1. Mg2 Te1 Y1 (Cmcm): ML-DFT (r2SCAN) atomisation energy per atom 3.13 eV per atom